Rough figures, taken from calculations and perturbed at random.

The predicted transition level below conduction band (-1/-2) for the N(O)-Nb(Hf) associate in monoclinic hafnium oxide (No. 14), using approximate DFT-HSE06, is about 1.08 eV.
With the approximate DFT-HSE06 functional, the transition level below conduction band (+1/0) for the As(N)-Li(Ga) associate in α-gallium nitride (remark: As_N–Li_Ga can rearrange into a lower defect) works out to 2.4 eV.
For a system consisting of Si on Al's site next to Y on Al's site in wurtzite AlN (P63mc), the approximate DFT-HSE06 transition level below conduction band (0/-1) is 0.23 eV.
Modelling the Ti(Zr)-Oᵢ associate in monoclinic zirconia (No. 14) (remark: the host may rearrange around Ti_Zr–O_i(-3)) with approximate DFT-HSE06, one finds that the transition level below conduction band (-2/-3) is about 1.4 eV.
When the Al(Hf)-Sn(Hf) associate in monoclinic hafnium oxide (No. 14) (remark: the host may rearrange around Al_Hf–Sn_Hf(+1)) is treated with approximate DFT-HSE06, the transition level below conduction band (+1/0) is about 4.9 eV.
